Rough figures, taken from calculations and perturbed at random

monoclinic HfO2 in P21/c, Ba on Hf's site next to Mg on Hf's site by approximate hybrid DFT (HSE06) (remark: the host may rearrange around Ba_Hf–Mg_Hf(0); the host may rearrange around Ba_Hf–Mg_Hf(-2)) -> (0/2−) level relative to the valence band maximum 1.85 eV
alpha-alumina, pair made of O-site C and Al-site Ge by approximate hybrid DFT (HSE06) (remark: C_O–Ge_Al(+7) can rearrange into a lower defect; C_O–Ge_Al(+7) is lower with its parts further apart; C_O–Ge_Al(+7) may not be converged; C_O–Ge_Al(+5) may not be converged; the host may rearrange around C_O–Ge_Al(+7)) -> (7+/5+) level relative to the valence band maximum 0.2 eV